| compound | space group | case | theory | remark | result |
|---|---|---|---|---|---|
| B-ended TaB$_{2}$(0001)/Ag(111) interface | - | - | ML-r²SCAN+rVV10 | this method failed a lab check | work of separation 2.19 J/m² |
| ErZn12 on AlSb(110) | - | - | ML-r²SCAN with HSE06 band edges | this method failed a lab check; 4f levels left out | n-type barrier height 0.94 eV |
| Ga$_{2}$InSb$_{3}$ | Cc, #9 | In-site Sn (Sn$_{\mathrm{In}}$) | ML-r²SCAN+rVV10 with HSE06 band edges | further charges may be stable | charge-state transition level (0/1-) referenced to the VBM 0.89 eV |
| amorphous Fe60Mg27La13 oxynitride with 31% N | - | - | ML-r2SCAN | a learned potential made the glass | ε(0) 16.6 |
| NbLi$_{3}$O$_{4}$ | C2/c, #15 | interstitial Li (Li$_{\mathrm{i}}$) diffusion, ion charge: 1, path: the easiest | ML-r²SCAN on a learned potential's paths | - | migration energy 0.37 eV |
| Al(OH)2At | Pmmn | - | ML-r²SCAN+D4 | - | estimated E$_{gap}$ 2.56 eV |
| TaAl3 on GaN(000-1) | - | - | ML-r2SCAN | - | specific interface energy γ$_{i}$ -0.40 J/m² |
| Rb3Ga5As14 | P23 | - | ML-DD-r²SCANH with spin-orbit coupling | - | estimated E$_{gap}$ 1.47 eV |
| Y$_{2}$S$_{3}$ | Pnma, #62 | neutral Y-site vacancy (V$_{\mathrm{Y}}$), yttrium chemical potential at its upper limit | ML-r2SCAN | - | ΔE$_{f}$ 8.28 eV |
| HfOS | Pnma, #62 | - | ML-r2SCAN | - | bulk modulus B$_{0}$ 134 GPa |
| AlSi$_{4}$C$_{4}$N | R3m, #160 | N interstitial (N$_{\mathrm{i}}$), at the defect's most favorable μ limit | ML-r²SCAN with HSE06 band edges | further charges may be stable | energy of defect formation with the Fermi level at the gap centre 6.15 eV |
| a-In$_{0.44}$Zn$_{0.33}$Ga$_{0.14}$Al$_{0.09}$O$_{1.335}$ | - | - | ML-r²SCAN+rVV10 | a learned potential made the glass | mass density ρ$_{m}$ 5.97 g/cm³ |
| Al4B6O15 | R3 | interstitial H, in the growth that favours it most | ML-r²SCAN with HSE06 band edges | further charges may be stable | energy of defect formation with the Fermi level at the gap centre 1.85 eV |
| MoSr on amorphous HfO2 | - | - | ML-r2SCAN | a learned potential made the glass | rigid work of separation 2.50 J/m² |
| ZrTi3Zn | Cmcm | - | ML-r2SCAN | - | estimated E$_{gap}$ 0.00 eV |
| Al$_{3}$Pt$_{2}$Ti$_{3}$ | Immm, #71 | - | ML-r2SCAN | - | estimated E$_{gap}$ 0.00 eV |
| Ga$_{3}$Pu$_{5}$(112) slab | I4/mcm, #140 | - | ML-r2SCAN | - | surface formation energy 1.08 J/m² |
| ZrMoB3 | Cmcm | - | ML-PBEsol+SOC | - | room-temperature resistivity 15.5 μΩ·cm |
| Nb$_{5}$Pa$_{10}$Ba$_{9}$N$_{3}$O$_{42}$ | P2$_{1}$/c, #14 | - | ML-r²SCAN+U | - | electron effective mass m* 13.7 m₀ |
| Ir$_{4}$Ag$_{3}$Re$_{3}$Ti$_{4}$Sc$_{8}$ | Fm$\bar{3}$m, #225 | - | ML-r2SCAN | - | modulus of rigidity 58 GPa |
| Cu2VO3(SbO4) | Cm | (010) surface, from the bulk band edges | ML-r2SCAN | - | ionization potential 7.23 eV |
| V$_{2}$TiC$_{2}$ | Fddd, #70 | - | ML-PBEsol | - | room-temperature resistivity 32.7 μΩ·cm |
| I4/mmm WSi2(001) on P63/mcm Sc5Si3(0001) | - | - | ML-r²SCAN+rVV10 | this method failed a lab check | work of separation 3.16 J/m² |
| Rh$_{2}$CaB$_{2}$ | I4/mmm, #139 | - | ML-r2SCAN | - | free-carrier plasma frequency 2.61 eV |